Estimates from a network trained on simulations for possibly hypothetical materials:

Rb8AgSn8Au7Se24 (C2/m) by ML-HSE06 hybrid DFT → clamped-ion dielectric permittivity ε(∞) 5.82